* single-layer phosphorene/HfSiS interface: ML-r2SCAN+rVV10 unrelaxed work of separation 0.31 J/m²
* monoclinic AgAs5Bi6O19 (space group Cc, No. 9): ML-DFT (r2SCAN) electron effective mass 1.51 electron masses
* rhombohedral BaCoO8Se2 (space group R-3, No. 148), at T = 300 K: ML-r2SCAN+U isotopically pure lattice thermal conductivity 2.25 W/(m K)
* monoclinic Ag5CaF12Zr2 (space group Pm, No. 6): ML-hybrid DFT (HSE06) estimated band gap 0.00 eV
* monoclinic Se4SrTb2 (space group P2/m, No. 10): ML-hybrid DFT (HSE06) (remark: 4f levels left out) estimated band gap 1.99 eV
* tetragonal Al5Ti2Y (space group I4/mmm, No. 139), Y–Ti antisite pair, charge: 0: ML-DFT (r2SCAN) energy to exchange two nearby atoms 1.16 eV
* Hg4Se3Te (space group Pmn21): ML-r2SCAN+rVV10 (remark: without LO-TO splitting) highest zone-center phonon 178 cm⁻¹
* rhombohedral CaO6SnY2 (space group R3, No. 146): ML-hybrid DFT (HSE06) estimated band gap 5.41 eV
* triclinic Ba3Fe6O16Si2 (space group P-1, No. 2), Fe–Si antisite pair, charge: 0: ML-DFT (r2SCAN) energy to exchange two nearby atoms 1.39 eV
* β-Ga2O3/β-Al0.5In0.5GaO3 on β-Al0.75In0.5Ga0.75O3(010): an ML model of a dielectric-dependent hybrid with spin–orbit coupling (remark: this method failed a lab check) electron barrier from the first layer into the second -0.02 eV
* La2ScSn (space group P21/m): ML-DFT (r2SCAN) bulk modulus 45.4 GPa
* orthorhombic As3Be4Ga4PTe4 (space group P2221, No. 17), (101) slab: ML-r2SCAN+rVV10 ionization energy 5.32 eV